Machine-learning estimates for known or invented materials (not simulated directly).

crystal	space group	system	method	remark	result
Hf(0001)/LaMg₃(111) stack	-	-	ML-r2SCAN+rVV10	this method failed a lab check	work of separation 2.5 J/m²
Zn(101̄0) contact to 1L-GeSe	-	-	ML-r2SCAN+rVV10 with HSE06 band edges	this method failed a lab check	electron barrier 0.9 eV
monoclinic Nb₂O₅	C2/c	point defect F_O	ML-DD-RSH-CAM	further charges may be stable	transition level above valence band (+1/0) 4.1 eV
tetragonal TaNb₃B₄O₁₆	P4̄m2	-	ML-HSE06	-	formation energy -2.6 eV per atom
RuSn on amorphous ZrO2	-	-	ML-r2SCAN	a learned potential made the glass	unrelaxed work of separation 0.3 J/m²
trigonal BaAlIO₆	P312	-	ML-r2SCANh	-	electronic permittivity 3.0
monoclinic Sr₂PdSnO₆	P2₁/c	T = 300 K	ML-r2SCAN	-	isotopically pure lattice thermal conductivity 4 W/(m K)
ZnAl6SiP8	Imm2	-	ML-r2SCAN	-	electron effective mass 0.4 electron masses
orthorhombic Sr₅GeBi₂	Pnma	-	ML-r2SCAN+rVV10	-	hole mass 0.8 m_e
trigonal CaZnNiF₆	P3̄1c	T = 300 K	ML-r2SCAN+U	-	isotopically pure lattice thermal conductivity 5 W/(m K)
TiRu(110)/Hf₂S(0001) stack	-	-	ML-r2SCAN+rVV10	this method failed a lab check	work of separation 4.5 J/m²
hexagonal TiO₂	P6₁22	point defect V_O	ML-HSE06	further charges may be stable	transition level above valence band (+1/0) 3.8 eV
O solute in hcp Co at 900 K	-	-	ML-r2SCAN	-	free energy of segregation to grain boundaries -0.8 eV
R-3m CuAlO2(01-12) on R-3c Al2O3(0001)	-	-	ML-r2SCAN+rVV10 with HSE06 band edges	-	valence offset (film less substrate) 2.2 eV
Cr3Ru on amorphous SiO2	-	-	ML-r2SCAN	a learned potential made the glass	unrelaxed work of separation 1.5 J/m²
amorphous Sr95Co5 oxynitride with 79% N	-	-	ML-r2SCAN+rVV10	a learned potential made the glass	formation energy -1.2 eV/atom